Machine-learning estimates, not calculations

[ML-estimated HSE06] HfO2 in Pca21, extra Na atom between lattice sites with a vacant O site as its nearest neighbour (remark: shallow levels aren't counted): (+3/+1) level measured from the valence band maximum = 3.5 eV